a-Si0.56Ba0.36Zn0.08O1.56 was studied in ML-r2SCAN+rVV10 (remark: a learned potential made the glass), where its energy of formation from the elements equals -3.06 eV per atom.

Within ML-DFT-r2SCAN, Fe0.79Hf0.14Co0.07 amorphous alloy (remark: a learned potential made the glass) is found to have an energy of formation from the elements of 0.04 eV per atom.

Within ML-r2SCAN+rVV10, a-Si0.38Ti0.33Sr0.29O1.71 (remark: a learned potential made the glass) is found to have an energy of formation from the elements of -3.24 eV per atom.

Within ML-r2SCAN+rVV10, a-Nb0.44Pb0.29Al0.27O1.795 (remark: a learned potential made the glass) is found to have an energy of formation from the elements of -2.64 eV per atom.

amorphous lanthanum zirconium hafnium oxynitride (Zr/(La+Zr+Hf) = 0.26, Hf/(La+Zr+Hf) = 0.12, N/(N+O) = 0.5) was studied in ML-r2SCAN+rVV10 (remark: a learned potential made the glass), where its energy of formation from the elements equals -2.60 eV per atom.

Within ML-r2SCAN+rVV10, a-Nb0.54Pb0.23Ga0.23O1.925 (remark: a learned potential made the glass) is found to have an energy of formation from the elements of -2.45 eV per atom.

Within ML-r2SCAN+rVV10, a-Si0.46Zr0.28La0.26O1.87 (remark: a learned potential made the glass) is found to have an energy of formation from the elements of -3.39 eV per atom.

Within ML-r2SCAN+rVV10, a-Ge0.48Se0.31S0.21 (remark: a learned potential made the glass) is found to have an energy of formation from the elements of -0.15 eV per atom.